The Sc_Mg + Mg_Sc antisite pair in Mg4 Sc1 Se8 (R3̄m) (charge: 0) was studied in ML-r²SCAN, where its close anti-site pair energy equals 0.03 eV.
The Se_Te + Te_Se antisite pair in ordered CuTe₀.₂₅Se₀.₂₅S₀.₅ (I4̄) (charge: 0) was studied in ML-r²SCAN, where its close anti-site pair energy equals 0.08 eV.
Within ML-r²SCAN, the Ti_Te + Te_Ti antisite pair in Ba2 O6 Te1 Ti1 (Fm3̄m) (charge: 0) is found to have a close anti-site pair energy of 0.02 eV.
The Ir_La + La_Ir antisite pair in pyrochlore La₂Ir₂O₇ (charge: 0) was studied in ML-r²SCAN, where its close anti-site pair energy equals 3.61 eV.
Within ML-r²SCAN, Nb and Sr on each other's sites in SrNb2O4 (C2/m) (charge: 0) is found to have a close anti-site pair energy of 6.13 eV.
As and Ge on each other's sites in GeAs4N8 (F-43m) (charge: 0) was studied in ML-r2SCAN+rVV10, where its close anti-site pair energy equals 1.13 eV.
The Mg_Au + Au_Mg antisite pair in Au1 Mg1 Tb1 (Pnma) (charge: 0) was studied in ML-r²SCAN, where its close anti-site pair energy equals 1.33 eV.
The Ir_Rb + Rb_Ir antisite pair in Ir1 Rb1 S2 (R3̄m) (charge: 0) was studied in ML-r2SCAN+rVV10, where its close anti-site pair energy equals 5.06 eV.
Within ML-r²SCAN, the Rh_Y + Y_Rh antisite pair in Al5 Rh2 Y1 (Immm) (charge: 0) is found to have a close anti-site pair energy of 3.61 eV.
Sb and Al on each other's sites in AlSbAs2 (Pnma) (charge: 0) was studied in ML-r2SCAN+rVV10, where its close anti-site pair energy equals 1.56 eV.
Within ML-r²SCAN, Al and N on each other's sites in Al2WN3 (I4/mmm) (charge: 0) is found to have a close anti-site pair energy of 8.20 eV.
The Ga_Hf + Hf_Ga antisite pair in Ga12 Hf1 (I4/mmm) (charge: 0) was studied in ML-r²SCAN, where its close anti-site pair energy equals 1.23 eV.